These calculated values have been blurred a little, so none is exact

crystal, system, theory, "binding energy E_b (neutral pair from neutral constituents, positive means attraction) [eV]"
monoclinic HfO2, defect pair of Zr incorporated on the Hf sublattice and W incorporated on the Hf sublattice, approximate HSE06 hybrid DFT, -0.06